Estimates, from a fitted model

For each compound: ML-estimated forbidden gap [eV]; ML-estimated bulk modulus [gigapascals]; ML-estimated atomic volume [Å³]
Ge0.9KLaS4Sn0.1 (P21) | 3.3 25 26.5
Bi2Br0.3Cl0.7InS4 | 1.6 40 24.1
EuZnSnS4 | 2.2 41 24.5
Ca2LaNbO6 (Fm-3m, cubic) | 4.1 130 13.89
AsKS4Sr | 2.9 23 26.8
CuNi0.1Fe0.9S2 | 0.44 74 17.99
InSb2S4I | 1.8 26 26.3
Hg3(OI)2 | 2.2 34 25.2
In2.92Ga0.08CuS5 | 1.4 60 22.3
Pr2Se2S (P-3m1) | 2.2 68 26.4
Cl6CsK2La | 6.5 16 35.2
BiSbYO4Cl0.8Br0.2 | 2.3 75 16.44
Pb0.99Cd0.01Te | 0.31 41 33.2
Na4Mg0.96Mn0.04Hf2Se6 | 1.5 40 23.3
Ho4Cd(BiS5)2 | 1.5 64 22.7
LaCuSeS | 2.0 68 21.7